ordered Mg0.5Cd0.5Te (P3m1), substitutional aluminum on the magnesium site by ML-r2SCAN+rVV10 with HSE06 band edges (remark: further charges may be stable) → (+1/0) charge transition level above the VBM 2.18 eV
ZnTbCsSe3 (Cmcm), terbium-on-zinc antisite defect by ML-HSE06 (remark: further charges may be stable; 4f levels left out) → (+1/0) charge transition level above the VBM 2.59 eV
Na14Sr2O9 (P-3), interstitial Sr by ML-r2SCAN with HSE06 band edges (remark: further charges may be stable) → (+1/0) charge transition level above the VBM 3.65 eV
BaAl2O7B2 (R32), substitutional silicon on the boron site by ML-DD-RSH-CAM (remark: further charges may be stable) → (+1/0) charge transition level above the VBM 5.30 eV
ordered TiPtSn0.5Ge0.5 (Cm), germanium vacancy by ML-DD-RSH-CAM (remark: further charges may be stable) → (+1/0) charge transition level above the VBM 0.35 eV
VCu2RbS4 (Ama2), substitutional oxygen on the sulfur site by ML-r2SCAN with HSE06 band edges (remark: further charges may be stable) → (+1/0) charge transition level above the VBM 0.04 eV
MoErO4F (C2/m), fluorine-on-oxygen antisite defect by ML-HSE06 (remark: further charges may be stable; 4f levels left out) → (+1/0) charge transition level above the VBM 3.84 eV
Y2(CO3)3 (I213), interstitial Li by ML-r2SCAN with HSE06 band edges (remark: further charges may be stable) → (+1/0) charge transition level above the VBM 5.99 eV
Mg5B3O9F (Pnma), substitutional tellurium on the fluorine site by ML-r2SCAN with HSE06 band edges (remark: further charges may be stable) → (+1/0) charge transition level above the VBM 2.71 eV
MgSnN2 (Pna21), Fe on Mg's site by ML-HSE06 (remark: further charges may be stable) → (+1/0) charge transition level above the VBM 1.85 eV
Pb4Ra3O7 (Immm), oxygen vacancy by ML-DD-RSH-CAM (remark: further charges may be stable) → (+1/0) charge transition level above the VBM 1.99 eV
Ca2P2O7 (calcium pyrophosphate) (C2/m), substitutional fluorine on the oxygen site by ML-HSE06 (remark: further charges may be stable) → (+1/0) charge transition level above the VBM 4.71 eV
Cs2PdTeO6 (P-3m1), interstitial Pd by ML-DD-RSH-CAM (remark: further charges may be stable) → (+1/0) charge transition level above the VBM 3.68 eV
SnTiO4 (Cm), substitutional niobium on the titanium site by ML-r2SCAN with HSE06 band edges (remark: further charges may be stable) → (+1/0) charge transition level above the VBM 3.08 eV
Nb2Mg4O9 (P-3c1), substitutional tungsten on the niobium site by ML-r2SCAN with HSE06 band edges (remark: further charges may be stable) → (+1/0) charge transition level above the VBM 4.11 eV
LiNbO2 (lithium niobite) (R3m), substitutional bromine on the oxygen site by ML-r2SCAN with HSE06 band edges (remark: further charges may be stable) → (+1/0) charge transition level above the VBM 1.73 eV
CsTaF6 (cesium hexafluorotantalate) (R-3), fluorine self-interstitial by ML-r2SCAN with HSE06 band edges (remark: further charges may be stable) → (+1/0) charge transition level above the VBM 1.27 eV
SnSe4 (I-42d), selenium vacancy by ML-HSE06 (remark: further charges may be stable) → (+1/0) charge transition level above the VBM 0.30 eV
AgInGeS4 (I-4), Sn on In's site by ML-r2SCAN with HSE06 band edges (remark: further charges may be stable) → (+1/0) charge transition level above the VBM 1.88 eV
AuPS4 (P-1), interstitial lithium by ML-DD-RSH-CAM (remark: further charges may be stable) → (+1/0) charge transition level above the VBM 1.62 eV
Ac3InS6 (Cmc21), F on S's site by ML-HSE06 (remark: further charges may be stable) → (+1/0) charge transition level above the VBM 2.63 eV
Be2CaGe2O7 (C2/m), germanium vacancy by ML-r2SCAN with HSE06 band edges (remark: further charges may be stable) → (+1/0) charge transition level above the VBM 1.97 eV
CAs2 (P21/c), substitutional bismuth on the arsenic site by ML-r2SCAN with HSE06 band edges (remark: further charges may be stable) → (+1/0) charge transition level above the VBM 0.01 eV
Y2Si2O7 (P21/m), C on O's site by ML-r2SCAN with HSE06 band edges (remark: further charges may be stable) → (+1/0) charge transition level above the VBM 2.83 eV